Values estimated by a neural network for materials that may not exist (not calculations).

Task: estimate the ML-r²SCAN+rVV10 with HSE06 band edges result for Cmcm YSi(010)/R3̄m NaScO₂(101̄4) (remark: this method failed a lab check).
Answer: electron barrier 1.21 eV

Q: What does ML-r²SCAN+rVV10 with HSE06 band edges give for P4/mbm Nb₃B₂(100)/Fm3̄m Cs₂SnCl₆(100) (remark: this method failed a lab check)?
A: The electron barrier is 0.59 eV.

Q: What does ML-r²SCAN+rVV10 with HSE06 band edges give for P6̄2m TaN(101̄1)/P3₂21 SiO₂(101̄0) (remark: this method failed a lab check)?
A: The electron barrier is 3.12 eV.

Q: What does ML-r²SCAN+rVV10 with HSE06 band edges give for Pnma NiSi(001)/R3̄c Ga₂O₃(0001), fit 2 (remark: this method failed a lab check)?
A: The electron barrier is 0.63 eV.

Task: estimate the ML-r²SCAN+rVV10 with HSE06 band edges result for P6̄m2 NbN(101̄0)/P4̄2₁m BaTe₃(001) (remark: this method failed a lab check).
Answer: electron barrier 0.56 eV

Task: estimate the ML-r²SCAN+rVV10 with HSE06 band edges result for I4/mmm In(110) on C2/c Y2SiO5(10-1) (remark: this method failed a lab check).
Answer: electron barrier 2.21 eV

Q: What does ML-r²SCAN+rVV10 with HSE06 band edges give for Fm-3m Au(100) on Pnnm RuAs2(010) (remark: this method failed a lab check)?
A: The electron barrier is 0.08 eV.

Task: estimate the ML-r²SCAN+rVV10 with HSE06 band edges result for Fm3̄m Pt(110)/P6₃mc InN(0001)A (remark: this method failed a lab check).
Answer: electron barrier -0.35 eV

Task: estimate the ML-r²SCAN+rVV10 with HSE06 band edges result for P6₃/mmc TaS₂(0001)/Pm3̄m CsBr(110) (remark: this method failed a lab check).
Answer: electron barrier 4.79 eV

Task: estimate the ML-r²SCAN+rVV10 with HSE06 band edges result for P6₃/mmc Ti(0001)/P6₃/mmc MoS₂(0001) (remark: this method failed a lab check).
Answer: electron barrier 0.69 eV

Task: estimate the ML-r²SCAN+rVV10 with HSE06 band edges result for Pnma Cr₃C₂(001)/Pmc2₁ InGaN₂(100) [wurtzite (11-20)] (remark: this method failed a lab check).
Answer: electron barrier -0.28 eV

Task: estimate the ML-r²SCAN+rVV10 with HSE06 band edges result for P4/mmm FePt(001)/Pnma SrCaSn(100), fit 3 (remark: this method failed a lab check).
Answer: electron barrier 0.30 eV

Task: estimate the ML-r²SCAN+rVV10 with HSE06 band edges result for Fm3̄m Rh(111)/Pbcn CaNb₂O₆(010) (remark: this method failed a lab check).
Answer: electron barrier 1.61 eV

Q: What does ML-r²SCAN+rVV10 with HSE06 band edges give for Im3̄m Ta(100)/Pmc2₁ ScAlN₂(010) [wurtzite (10-10)] (remark: this method failed a lab check)?
A: The electron barrier is 1.47 eV.

Q: What does ML-r²SCAN+rVV10 with HSE06 band edges give for Pnma PtSi(101) on Cmc21 ZrGeTe4(010) (remark: this method failed a lab check)?
A: The electron barrier is 0.43 eV.

Q: What does ML-r²SCAN+rVV10 with HSE06 band edges give for Pm3̄m TmIn₃(111)/P3̄m1 SrZn₂P₂(0001) (remark: this method failed a lab check; 4f levels left out)?
A: The electron barrier is 0.70 eV.

Task: estimate the ML-r²SCAN+rVV10 with HSE06 band edges result for Pm3̄m SrHg(110)/I23 Bi₁₂SiO₂₀(110) (remark: this method failed a lab check).
Answer: electron barrier 0.63 eV

Task: estimate the ML-r²SCAN+rVV10 with HSE06 band edges result for P3̄1m Ta₂N(101̄0)/Pmc2₁ InGaN₂(010) [wurtzite (10-10)] (remark: this method failed a lab check).
Answer: electron barrier -0.17 eV

Task: estimate the ML-r²SCAN+rVV10 with HSE06 band edges result for Pm3̄m Ti₃AlN(100)/P6̄m2 InSe(0001) (remark: this method failed a lab check).
Answer: electron barrier 0.54 eV

Q: What does ML-r²SCAN+rVV10 with HSE06 band edges give for Im3̄m Na(110)/Fm3̄m Na₂Se(110) (remark: this method failed a lab check)?
A: The electron barrier is 0.25 eV.

Task: estimate the ML-r²SCAN+rVV10 with HSE06 band edges result for Pm3̄m TmIn₃(110)/C2/m SrBi₂O₄(100) (remark: this method failed a lab check; 4f levels left out).
Answer: electron barrier 0.23 eV

Task: estimate the ML-r²SCAN+rVV10 with HSE06 band edges result for P4₂/mnm TaO₂(110)/R3̄c Al₂O₃(0001) (remark: this method failed a lab check).
Answer: electron barrier 4.39 eV

Q: What does ML-r²SCAN+rVV10 with HSE06 band edges give for P6₃/mmc Nb₂AlC(0001)/Pnma Sb₂Se₃(100) (remark: this method failed a lab check)?
A: The electron barrier is 0.74 eV.

Q: What does ML-r²SCAN+rVV10 with HSE06 band edges give for Cmcm CaAg(010) on I-42m Cu2BeSiTe4(103) (remark: this method failed a lab check)?
A: The electron barrier is 0.37 eV.